Approximate values: calculated results with some random noise added.

If approximate DFT-r2SCAN is used for diffusion of Ru-site Cu via Ru vacancies in hcp Ru, the resulting vacancy formation energy (E_vf) is about 3.0 eV.
Note that the approximate DFT-r2SCAN vacancy formation energy (E_vf) for diffusion of Rh-site Ag via Rh vacancies in fcc Rh is about 1.8 eV.
Here the vacancy formation energy (E_vf) for Co migration by the vacancy mechanism in Ru (P63/mmc, hcp, on Ru's site, paired with a vacancy of Ru) is given by approximate DFT-r2SCAN as 2.61 eV.
For diffusion of Ni-site Nb via Ni vacancies in fcc Ni, we find the approximate DFT-r2SCAN vacancy formation energy (E_vf) to be about 1.48 eV.
Note on diffusion of Ag-site Mn via Ag vacancies in fcc Ag: vacancy formation energy (E_vf) with approximate DFT-r2SCAN is about 0.78 eV.
The approximate DFT-r2SCAN number for the vacancy formation energy (E_vf) of Ga migration by the vacancy mechanism in Ti (P63/mmc, hcp, on Ti's site, paired with a vacancy of Ti) is 2.18 eV.
At the approximate DFT-r2SCAN level, the vacancy formation energy (E_vf) for diffusion of Au-site Zr via Au vacancies in fcc Au is about 0.95 eV.
For the vacancy formation energy (E_vf) of Nb migration by the vacancy mechanism in W (Im-3m, bcc, on W's site, paired with a vacancy of W), approximate DFT-r2SCAN yields about 3.72 eV.
The approximate DFT-r2SCAN result for the vacancy formation energy (E_vf) of diffusion of Nb-site Mn via Nb vacancies in bcc Nb is about 3.3 eV.
We report the approximate DFT-r2SCAN vacancy formation energy (E_vf) for diffusion of Ir-site vanadium via Ir vacancies in fcc Ir as about 1.33 eV.
The value we adopt for the approximate DFT-r2SCAN vacancy formation energy (E_vf) of diffusion of Cu-site Al via Cu vacancies in fcc Cu is about 1.24 eV.
